# ML estimates (not simulated directly)

Sc12Ti8Sn2Pd9 (P42/mmc) by ML-r²SCAN → absorption cross section per unit volume of a small sphere in water from 400 to 700 nm 19 μm²/μm³
AgCoZrS4 (Imma) by ML-r²SCAN → average speed of sound 2.8 km/s
Y2Zr2Tl2CoS8 (Cm) by ML-r²SCAN → estimated volume deformation potential of the band gap a_V 1.7 eV
Gd5Y10Te24 (R3m) by ML-r2SCAN+rVV10 → longitudinal sound velocity 3.5 km/s
film of hexagonal Cr2AlC(0001) on cubic MgSe(100) by ML-r2SCAN+rVV10 → d_min (film–substrate) 2.5 Å
Mg2CdO3 (Cc) by ML-r²SCAN → effective mass of the electron polaron 0.39 m₀
SiTeSe (C2/m) by ML-r2SCAN+rVV10 → C66 3 GPa
Mg2BaO3 (Cc), at 300 K by ML-r²SCAN → median heat-carrier lifetime 11 ps
MgBeSi2As4 (I-4) by ML-r2SCAN+rVV10 and r2SCAN → average energy of the polar longitudinal-optic modes 48 meV
YPdAl (P-62m) by ML-r²SCAN → reflectance at a wavelength of 633 nm 50 %
AgVOCl4 (C2) by ML-r2SCAN+rVV10 → estimated minimum direct energy gap 0.8 eV
Tl2UOCl5 (I4mm) by ML-r2SCAN+U → energy offset ΔE to the next same-spin valence band 0.88 eV
V5Ge3Si (P63/mcm) by ML-r²SCAN → maximum phonon gap 12 cm-1
Zn2VO2(BO3) (Pbam) by ML-r2SCAN+U and HSE06 → intensity of the strongest IR band 1562 km/mol
Ti5MnSe4O20 (Pm) by ML-r2SCAN+rVV10 → total magnon bandwidth W_mag 2.1 meV
RbAg2GaF6 (R-3) by ML-HSE → estimated minimum direct energy gap 4.3 eV